Approximate values from a learned model for possibly hypothetical materials.

Ba2ZrTe4 (I4/mmm), Zr on Ba's site | ML-HSE (remark: further charges may be stable) | E(+1/0) - E_VBM 0.59 eV
SnSrAs2 (No. 148), As on the Sn site | ML-r2SCAN+rVV10 with HSE06 band edges (remark: further charges may be stable) | E(+1/0) - E_VBM 0.51 eV
Sr3As4 (Fdd2), Ge on As's site | ML-HSE (remark: further charges may be stable) | E(+1/0) - E_VBM 0.19 eV
AlCd2O2N (No. 36), O on the N site | ML-HSE (remark: further charges may be stable) | E(+1/0) - E_VBM 1.96 eV
W6In3Be4Li3SrO29 (No. 15), W self-interstitial | ML-r2SCAN with HSE06 band edges (remark: further charges may be stable) | E(+1/0) - E_VBM 4.05 eV
MgZn7O8 (Cm), Ag on Zn's site | ML-DD-RSH-CAM (remark: further charges may be stable) | E(+1/0) - E_VBM 1.18 eV
CdCu2SiS4 (No. 31), Mg replacing Cu | ML-r2SCAN with HSE06 band edges (remark: further charges may be stable) | E(+1/0) - E_VBM 2.28 eV
Ti2Fe2O7 (No. 12), vacant Ti site | ML-r2SCAN with HSE06 band edges (remark: further charges may be stable) | E(+1/0) - E_VBM 1.65 eV
GeO2 (P3221), As on Ge's site | ML-r2SCAN with HSE06 band edges (remark: further charges may be stable) | E(+1/0) - E_VBM 4.10 eV
BPS4 (I222), S vacancy | ML-r2SCAN+rVV10 with HSE06 band edges (remark: further charges may be stable) | E(+1/0) - E_VBM 0.21 eV
Bi2DyO4I (No. 123), H in an interstitial position | ML-HSE (remark: further charges may be stable; 4f levels left out) | E(+1/0) - E_VBM 2.13 eV
NaAu(ClO3)4 (P1), F on O's site | ML-r2SCAN with HSE06 band edges (remark: further charges may be stable) | E(+1/0) - E_VBM 1.97 eV
MgCaGe (No. 62), Sc replacing Mg | ML-r2SCAN with HSE06 band edges (remark: further charges may be stable) | E(+1/0) - E_VBM 0.28 eV
actinium chloride (No. 176), Dy replacing Ac | ML-r2SCAN+rVV10 with HSE06 band edges (remark: further charges may be stable; 4f levels left out) | E(+1/0) - E_VBM 0.95 eV
SrBF5 (No. 15), K replacing Sr | ML-r2SCAN with HSE06 band edges (remark: further charges may be stable) | E(+1/0) - E_VBM 1.10 eV
CdBi2S4 (No. 166), Tb replacing Cd | ML-HSE (remark: further charges may be stable; 4f levels left out) | E(+1/0) - E_VBM 1.55 eV
SnAu3P7 (No. 11), Se replacing P | ML-DD-RSH-CAM (remark: further charges may be stable) | E(+1/0) - E_VBM 0.41 eV
Ca2P2S6 (No. 14), As replacing S | ML-r2SCAN with HSE06 band edges (remark: further charges may be stable) | E(+1/0) - E_VBM 1.43 eV
barium oxide (No. 225), Cl replacing O | ML-r2SCAN with HSE06 band edges (remark: further charges may be stable) | E(+1/0) - E_VBM 3.34 eV
OsRb3H7 (No. 136), vacant Rb site | ML-HSE (remark: further charges may be stable) | E(+1/0) - E_VBM 0.58 eV
ceria (No. 123), H in an interstitial position | ML-HSE (remark: further charges may be stable) | E(+1/0) - E_VBM 2.74 eV
Be4P6N12S (No. 217), S on the Be site | ML-r2SCAN with HSE06 band edges (remark: further charges may be stable) | E(+1/0) - E_VBM 2.03 eV
TaRuSb (F-43m), Te on Sb's site | ML-HSE (remark: further charges may be stable) | E(+1/0) - E_VBM 1.27 eV
calcium sulfide (No. 225), Gd replacing Ca | ML-r2SCAN with HSE06 band edges (remark: further charges may be stable; 4f levels left out) | E(+1/0) - E_VBM 3.38 eV